Surrogate-model predictions

Calculations on the Be–W complex (Be_{i}–W_{Hf}) in HfO2 (hafnium oxide) (Pca2_1) with estimated HSE06 (remark: shallow levels aren't counted) yield a transition level above valence band (-2/-3) of 5.1 eV.
Calculations on the Te–Ga complex (TeO–GaZr) in monoclinic O2Zr with ML-estimated HSE06 yield a binding energy (positive if they attract) (between neutral defects) of 2.74 eV.
Calculations on the Ta–Cl complex (TaSi–ClC) in 4H-CSi with surrogate HSE06 yield a binding energy (positive if they attract) (between neutral defects) of 1.83 eV.
With ML-HSE06, we obtain for the Zn–S complex (ZnAl–SO) in alpha-Al2O3 (remark: shallow levels aren't counted) a transition level above valence band (+3/+1) of 1.39 eV.
Calculations on the W–Ti complex (WAl–TiAl) in wurtzite AlN (P6_3mc) with surrogate HSE06 (remark: shallow levels aren't counted) yield a transition level above valence band (+1/0) of 3.71 eV.
Calculations on vanadium (V, which isn't a vacancy) on Si's site next to interstitial Co in diamond cubic Si (Fd-3m) with surrogate HSE06 yield a binding energy (positive if they attract) (Fermi level at the valence band's top) of -0.06 eV.
With surrogate HSE06, we obtain for the vacancy–Ta complex (VHf–TaZr) in HfZrO4 (hafnium zirconium oxide) (Pc) (ordered mixed crystal) (remark: shallow levels aren't counted) a transition level above valence band (-1/-3) of 1.75 eV.